Task: estimate the ML-DFT (r2SCAN) result for GaCu2SrF8 (space group No. 2).
Answer: transport spin polarization Pt -96 %

Q: What does ML-r2SCAN+rVV10 give for V4SnTe8 (space group No. 216)?
A: The transport spin polarization Pt is -31 %.

Q: What does ML-DFT (r2SCAN) give for Ga7Ni12Nb2 (space group No. 174)?
A: The transport spin polarization Pt is 9 %.

Task: estimate the ML-DFT (r2SCAN) result for NiHf2B2 (space group No. 127).
Answer: transport spin polarization Pt 11 %

Task: estimate the ML-r2SCAN+U result for CaYCu2O6 (space group Pmn21).
Answer: transport spin polarization Pt 58 %

Task: estimate the ML-DFT (r2SCAN) result for Ru2NiMgC (space group No. 123).
Answer: transport spin polarization Pt -8 %

Task: estimate the ML-DFT (r2SCAN) result for BiCo8 (space group No. 139).
Answer: transport spin polarization Pt 65 %

Q: What does ML-r2SCAN+rVV10 give for InNi4SnTe16Pt4 (space group No. 82)?
A: The transport spin polarization Pt is 21 %.

Task: estimate the ML-r2SCAN+U result for Mo2O5 (space group No. 65).
Answer: transport spin polarization Pt 23 %

Task: estimate the ML-r2SCAN+U result for RuBe3Sr4O12 (space group No. 123).
Answer: transport spin polarization Pt 48 %

Q: What does ML-r2SCAN+rVV10 give for V3Sc2Te8 (space group No. 12)?
A: The transport spin polarization Pt is 25 %.

Task: estimate the ML-DFT (r2SCAN) result for Sn5Fe4Mg (space group No. 123).
Answer: transport spin polarization Pt 45 %

Q: What does ML-DFT (r2SCAN) give for Cu3Zn10 (space group Fmm2)?
A: The transport spin polarization Pt is 39 %.

Q: What does ML-r2SCAN+rVV10 give for TaCeSb3 (space group No. 57)?
A: The transport spin polarization Pt is -28 %.

Task: estimate the ML-r2SCAN+U result for TiIr6O12 (space group R-3).
Answer: transport spin polarization Pt -28 %

Task: estimate the ML-DFT (r2SCAN) result for Sn16Ni10In24Ti15 (space group No. 166).
Answer: transport spin polarization Pt -3 %

Q: What does ML-DFT (r2SCAN) give for CrV (space group No. 221)?
A: The transport spin polarization Pt is -35 %.

Task: estimate the ML-DFT (r2SCAN) result for CoScAsN (space group No. 129).
Answer: transport spin polarization Pt 17 %

Q: What does ML-DFT (r2SCAN) give for AlCuIr4 (space group No. 139)?
A: The transport spin polarization Pt is 13 %.

Task: estimate the ML-r2SCAN+rVV10 result for Cu2InCa3Ba (space group No. 12).
Answer: transport spin polarization Pt -2 %

Task: estimate the ML-DFT (r2SCAN) result for TaMoMn2 (space group Fm-3m).
Answer: transport spin polarization Pt -2 %

Task: estimate the ML-DFT (r2SCAN) result for BeNi2B3 (space group No. 63).
Answer: transport spin polarization Pt 8 %

Task: estimate the ML-DFT (r2SCAN) result for Ga3Mn4Ti (space group No. 47).
Answer: transport spin polarization Pt 41 %

Q: What does ML-r2SCAN+rVV10 give for NpSe3 (space group No. 63)?
A: The transport spin polarization Pt is -24 %.